Calculated results with some random noise added

Q: What does approximate HSE06 give for Sr on Hf's site next to W on Hf's site in monoclinic HfO2 [P21/c]?
A: The binding energy (positive if they attract) (Fermi level at mid-gap) is 1.37 eV.